Estimates for ideal, clean interfaces

According to ML-r2SCAN+rVV10, the interface between Hf(0001) and wolframite-type MgWO4(010) (remark: this method failed a lab check: a work of adhesion's change between two substrates) has a work of separation of 2.3 J/m².
At the ML-r2SCAN+rVV10 level, cubic TlCl(110) with a hexagonal Ti2InN(0001) overlayer (remark: this method failed a lab check: work of separation) shows a work of separation of 1.7 J/m².